Estimates, from a fitted model

# ML-estimated band gap [electronvolts]; ML-estimated volume per atom V₀ [Å³]; ML-estimated polycrystalline bulk modulus [GPa]; ML-estimated formation enthalpy [eV/atom]
Sr2Ti2Pd3O9 = 1.43 12.4 136 -2.3
Co2.76Ni0.24O4 = 1.38 9.4 215 -1.3
In5SSb3Se2 = 0.76 31 36.4 -0.39
CsCoBr3 = 2.94 31 15.8 -1.3
La3CuTe5 = 0.84 30 54 -1.5
Ag0.08Rb0.92F = 6.49 23 28.0 -2.7
Si0.03C0.97O2 = 8.75 14.1 9.4 -1.5
Sr2Zn2MnP2O2 = 1.34 16.9 71 -1.6
V0.67Se1.96S0.04 = 0.57 21 38.6 -0.60
Li0.5GeBa0.35Pb1.4S4 = 2.09 25 34.8 -0.80
K4Br6Pb = 3.85 35 13.3 -1.7
Rb2LiBiCl6 = 3.33 29 20.0 -1.7
Rb2P2PdSe6 = 1.68 29 15.5 -0.67
Cs2Zn3(GeS4)2 = 3.46 26 24.8 -1.0
CsPbBr2.3Cl0.7 = 2.46 38 16.1 -1.5
Cu0.91Ag0.09In5Se8 = 1.11 27 36.6 -0.59
Bi2O0.3Te2.7 (space group R-3m) = 0.24 32 38.9 -0.23
KF0.2Cl0.8 = 8.38 29 20.2 -2.3
Tl3CeF6 = 3.19 20 33.1 -2.8
Sc0.06Y0.94N = 1.70 14.3 175 -2.0
BaK2S2 (space group #62) = 3.58 33 27.1 -1.7
Zr0.9Ru0.1O3.1 = 2.40 14.2 71 -2.6
PbCeO2Br = 2.62 21 56 -2.5
CsSmGeS3.97O0.03 = 3.19 28 24.7 -1.5